Surrogate-model predictions for materials that may not exist (not simulated directly):

ZnSiF6 (space group R-3); ML-r2SCAN, quasi-harmonic to first order; r2SCAN-calculated average linear thermal expansivity at T = 300 K: 22.0 ×10⁻⁶ K⁻¹
PbCO3 (space group Pnma), Te on O's site; ML-hybrid DFT (HSE06) (remark: further charges may be stable); (+/0) level relative to the valence band maximum: 1.50 eV
La₂SiO₅(100) [P2₁/c] on CuGaS₂(110) [I4̄2d]; ML-r2SCAN+rVV10 with HSE06 band edges; valence-band edge of La₂SiO₅ above that of CuGaS₂: -2.31 eV
monolayer PtS2 on TaSe2; ML-r2SCAN+rVV10; work per unit area to rigidly separate the interface: 0.30 J/m²
Ba2Nb2O7 (space group Cmc21), (150) surface, from the bulk band edges; ML-hybrid DFT (HSE06); ionisation energy: 6.67 eV
non-crystalline Nb-Ge-Se-Sb (20 at.% Ge, 19 at.% Se and 14 at.% Sb, balance Nb); ML-r2SCAN with HSE06's shift (remark: a learned potential made the glass; this method failed a lab check); estimated Tauc-plot optical bandgap: 2.08 eV
Ba₂Ca₂MnS₆ (space group Pnnm, No. 58); ML-G0W0 with spin-orbit coupling; estimated electronic band gap: 1.49 eV
Y2InGa2 (space group Immm); ML-DFT (r2SCAN); plasma energy ħω_p: 3.83 eV
BaₓSr₁₋ₓZrO₃ (x = 0.5)–BaₓCa₁₋ₓTiO₃ (x = 0.5) heterointerface on a (001) LaScO₃ substrate; an ML model of a dielectric-dependent hybrid + spin-orbit coupling (remark: this method failed a lab check); valence-band edge of Ba₀.₅Sr₀.₅ZrO₃ above that of Ba₀.₅Ca₀.₅TiO₃: -0.79 eV
amorphous Si46Hf32Ca22 oxide; ML-DFT (r2SCAN) (remark: a learned potential made the glass); static dielectric constant ε_0: 9.6
Rb₃Ti₂VSe₂O₁₂(100) slab (space group P2₁/c, No. 14), from the bulk band edges; ML-hybrid DFT (HSE06); ionisation energy: 5.80 eV
La₇Mn₅Os₄O₂₄ (space group R32, No. 155); ML-r2SCAN+rVV10; incompressibility: 157 GPa
Ac4Re2P3O19 (space group C2/m); ML-hybrid DFT (HSE06); estimated electronic band gap: 1.84 eV
Hf₉Ti₃C₈ (space group P31m, No. 157); ML-DFT (r2SCAN); electron-phonon resistivity at 300 K: 38.1 μΩ cm
largely disordered PtY on top of amorphous ZrO₂; ML-DFT (r2SCAN) (remark: a learned potential made the glass; this method failed a lab check); gate electrode EWF: 3.52 eV
SrCa₂Cu₉ (space group Pnnm, No. 58); ML-DFT (r2SCAN); incompressibility: 76 GPa
LiTi₂Ni₉(001) slab (space group P4/mmm, No. 123); ML-DFT (r2SCAN); surface energy: 2.06 J/m²
In₀.₁₂₅Al₀.₃₇₅Ga₀.₅N–AlₓGa₁₋ₓN (x = 0.5) heterointerface on a (0001) GaN substrate; ML-HSE06 + spin-orbit coupling (remark: this method failed a lab check); conduction-band edge of Al₀.₅Ga₀.₅N above that of In₀.₁₂₅Al₀.₃₇₅Ga₀.₅N: 0.54 eV
KLu₂Te₄ (space group R3̄m, No. 166); ML-r2SCAN+rVV10; plasma energy ħω_p: 2.34 eV
TiPd5Cu4 (space group P4/mmm); ML-DFT (r2SCAN); incompressibility: 175 GPa
Yb₂Mg₅Zn₇Sn₄ (space group P2/m, No. 10); ML-DFT (r2SCAN); formation enthalpy: -0.24 eV/atom
HfTaFeCoAs₂ (space group Pmn2₁, No. 31), Hf_As; ML-DD-RSH-CAM (remark: further charges may be stable); (+/0) level relative to the valence band maximum: 0.46 eV
SrFeAg (space group P4/nmm, No. 129); ML-DFT (r2SCAN); electron-phonon resistivity at 300 K: 28.6 μΩ cm
Ni₆AlGe (space group P4/mmm, No. 123), V_Ge (q = 0), under germanium-rich conditions; ML-DFT (r2SCAN); formation energy: 3.05 eV
Al₇SiTe₃AuO₂₂(101̄4) slab (space group R3c, No. 161); ML-DFT (r2SCAN); surface energy: 1.34 J/m²
Ag4Au3Zn (space group C2/m); ML-DFT (r2SCAN); modulus of rigidity: 24.9 GPa
Ge₂Bi₃As₃P₂Se₂ (space group R3, No. 146); ML-DFT (r2SCAN); estimated electronic band gap: 0.37 eV
non-crystalline aluminum lanthanum hafnium zirconium oxide (La/(Al+La+Hf+Zr) = 0.32, Hf/(Al+La+Hf+Zr) = 0.27, Zr/(Al+La+Hf+Zr) = 0.05); ML-r2SCAN+rVV10 (remark: a learned potential made the glass); tensile modulus: 112 GPa
amorphous La40Zr32Al28 oxide; ML-r2SCAN+rVV10 (remark: a learned potential made the glass); volumetric mass density: 5.31 g/cm3
Ti₂Nb₃Al (space group I4̄2m, No. 121); ML-DFT (r2SCAN); estimated electronic band gap: 0.00 eV
β-In0.25Ga1.75O3/β-Al0.5In0.5GaO3 on β-Ga2O3(−201); an ML model of a dielectric-dependent hybrid + spin-orbit coupling (remark: this method failed a lab check); valence-band edge of β-In₀.₂₅Ga₁.₇₅O₃ above that of β-Al₀.₅In₀.₅GaO₃: -0.27 eV
C8H6BrN3O (space group P-1), (001) surface; ML-DFT (r2SCAN); ionisation energy: 5.87 eV